None of the values below was calculated or measured; each is a machine-learned estimate of what the named method would yield. Some random noise has been added.

In ML-estimated r2SCAN meta-GGA, the segregation energy (best interface site versus semiconductor bulk, negative values favour pile-up) associated with H at an interstitial site at the buried interface of Zr$_{5}$Pb$_{3}$ (relaxed from COD 1522609)-covered Si (001) (remark: an idealized interface) is about -1.7 eV.
We report the ML-estimated r2SCAN meta-GGA interfacial segregation energy (energy at the preferred interface site, taking the semiconductor interior as zero) for Sn on the Ge sublattice at the Ge (001) face beneath a layer of amorphous Lu$_{2}$O$_{3}$ (remark: an idealized interface; a learned potential made the glass) as -0.08 eV.
When the PdGe/Si (111) heterointerface hosting the Te-on-Si substitution (remark: an idealized interface) is treated with ML-estimated r2SCAN meta-GGA, the best-site segregation energy (interface minus semiconductor interior) is -1.5 eV.
We consider an interstitial vanadium atom at the boundary between Si (001) and a film of MgIn (relaxed from COD 1538230) (remark: an idealized interface), for which the ML-estimated r2SCAN meta-GGA interfacial segregation energy is -1.1 eV.
ML-estimated r2SCAN meta-GGA puts the dopant segregation energy (positive if the dopant prefers the semiconductor interior to every interface site) for an extra Na atom between lattice sites at an interface site in the Er$_{5}$Si$_{3}$/Si (001) stack (remark: an idealized interface) at about -1.7 eV.
With exchange and correlation described by ML-estimated r2SCAN meta-GGA, the segregation energy (final minus initial energy as the dopant leaves the semiconductor interior for the best interface site) for the Ti interstitial at the interface of HfGe on SiGe (001) (remark: an idealized interface) is -2.0 eV.
For the TiSe (relaxed from COD 1538229)/Si (001) heterointerface hosting one Mo atom in an interstitial position (remark: an idealized interface), we find the ML-estimated r2SCAN meta-GGA segregation energy per dopant atom to be about -1.7 eV.
